Predictions of a model fitted to DFT

tetragonal Hf4MoZn3 (P4/mmm) by ML-r²SCAN => imaginary part of the interband dielectric function at 1.25 eV 23.4
monoclinic Ga3Ir2 (C2/m) by ML-r²SCAN => imaginary part of the interband dielectric function at 1.25 eV 17.8
tetragonal Hf2Ni3IrGe4 (P-4m2) by ML-r²SCAN => imaginary part of the interband dielectric function at 1.25 eV 27.7
Y8O3PSe4 (R-3m) by ML-r²SCAN => imaginary part of the interband dielectric function at 1.25 eV 15.0
orthorhombic Mg2Rh2Zn3 (Immm) by ML-r²SCAN => imaginary part of the interband dielectric function at 1.25 eV 22.1
tetragonal Ce2PtIn8 (P4/mmm) by ML-r²SCAN => imaginary part of the interband dielectric function at 1.25 eV 36.5
tetragonal La2Rh4AuAs3 (P-4m2) by ML-r²SCAN => imaginary part of the interband dielectric function at 1.25 eV 26.1
Co2IrAl8 (Cm) by ML-r²SCAN => imaginary part of the interband dielectric function at 1.25 eV 23.2
Li10La3Dy3Mg3Ge12 (Fm-3) by ML-r²SCAN => imaginary part of the interband dielectric function at 1.25 eV 15.8
tetragonal CaHfNbIr (P4/mmm) by ML-r²SCAN => imaginary part of the interband dielectric function at 1.25 eV 23.9
Ce7TmO8 (Pmm2) by ML-r²SCAN => imaginary part of the interband dielectric function at 1.25 eV 16.5
cubic AgAuHg2 (Fm-3m) by ML-r²SCAN => imaginary part of the interband dielectric function at 1.25 eV 5.43